# A fitted model's guesses for real and hypothetical materials (not calculations)

[ML-r2SCAN with HSE06 band edges] tetragonal ZnGeAs2 (zinc germanium arsenide) (I-42d, #122), palladium at the germanium position (remark: further charges may be stable): (0/-1) thermodynamic transition level above the valence band edge = 0.44 eV